Estimates for ideal, clean interfaces

crystal  method  remark  work per unit area to separate the interface into two free surfaces [J/m^2]
ThNi2(0001) (P6/mmm)/YZn(110) (Pm-3m) interface  ML-r²SCAN+rVV10  -  3.72
Pnma GaO2H(100) on R-3m B6P(10-11)  ML-r²SCAN+rVV10  -  3.08
CuMnAs(001) (P4/nmm)/SrS(100) (Fm-3m) interface  ML-r²SCAN+rVV10  this method failed a lab check: work of separation  0.97
HfH2(112) (I4/mmm)/InSb(100) (F-43m) interface  ML-r²SCAN+rVV10  this method failed a lab check: work of separation  1.32